trigonal Ba2InRuO6 (space group P-3m1); ML-r2SCAN; hole mass 4.8 m_e
trigonal CdNiIO6 (space group P-31c); ML-r2SCAN, quasi-harmonic to first order; αV/3 at 300 K (r2SCAN) 8.2 ppm/°C
orthorhombic CaNi2Al5(100) (space group Immm); ML-r2SCAN; surface formation energy 1.51 J/m2
monoclinic PbO (space group P21/c); ML-r2SCAN; r2SCAN electronic dielectric constant 6.11
β-Al1.25Ga0.75O3/β-Al0.75Ga1.25O3 on β-Al0.5Ga1.5O3(001); an ML model of a dielectric-dependent hybrid+SOC (remark: this method failed a lab check); VBO (first layer relative to the second layer) -0.13 eV
trigonal CsBrO2(11-20) (space group P3121); ML-r2SCAN; surface formation energy 0.15 J/m2
hexagonal NbN(10-12) on an α-Bi2Ti4O11(100) substrate; ML-r2SCAN+rVV10 (remark: this method failed a lab check); work of separation (WoS) 2.68 J/m2
Na3MnCr3Se8 (space group C2); ML-HSE06; estimated Eg 0.05 eV